Calculated results with some random noise added

| compound | space group | case | functional | binding energy of the neutral pair [eV] |
|---|---|---|---|---|
| monoclinic HfO2 | P21/c | La_Hf-Cu_i complex | approximate HSE06 | 4.73 |